# Machine-learning estimates

Compound & Space group & Theory & Predicted band gap [eV] \\
\hline
InAuBi & F$\bar{4}$3m, no. 216 & ML-r2SCAN & 0.0 \\